Estimates for ideal, clean interfaces

TlInS<sub>2</sub> (0001) on top of GeSe (100) | surrogate r2SCAN+rVV10 | work of separation: 0.26 J/m²
Pmmn Ag3Sn(001) on Fm-3m Co(110) | surrogate r2SCAN+rVV10 | work of separation: 2.7 J/m²
Fm-3m HoS(100) on Pnma Bi2S3(100) | surrogate r2SCAN+rVV10 (remark: this method failed a lab check: work of separation) | work of separation: 1.12 J/m²
Fm-3m HfN(100) on C2/m ZnV2O6(201) | surrogate r2SCAN+rVV10 (remark: this method failed a lab check: work of separation) | work of separation: 2.72 J/m²
RuAl(110) on HfC(001) (rock salt structure) | surrogate r2SCAN+rVV10 (remark: this method has passed no lab check, and failed one on pairs that react) | work of separation: 3.14 J/m²
P4/nmm PaAs2(001) on Pm-3m CsPbBr3(100) | surrogate r2SCAN+rVV10 (remark: this method failed a lab check: work of separation) | work of separation: 0.92 J/m²
NdPt<sub>2</sub> (100) on top of SrHg (100) | surrogate r2SCAN+rVV10 | work of separation: 2.34 J/m²
Ag (110) on top of TiSi<sub>2</sub> (010) [Cmcm] | surrogate r2SCAN+rVV10 | work of separation: 2.05 J/m²
tetragonal MoO<sub>2</sub> (001) on top of Ni (100) | surrogate r2SCAN+rVV10 | work of separation: 2.6 J/m²
Pm-3n Nb3Au(100) on I4/mmm NbGa3(101) | surrogate r2SCAN+rVV10 | work of separation: 4.06 J/m²
ZrB<sub>12</sub> (100) on top of LaCuO<sub>3</sub> (01-12) | surrogate r2SCAN+rVV10 | work of separation: 5.87 J/m²
MgB<sub>2</sub> (10−11)–Y (0001) interface | surrogate r2SCAN+rVV10 (remark: this method has passed no lab check, and failed one on pairs that react) | work of separation: 2.79 J/m²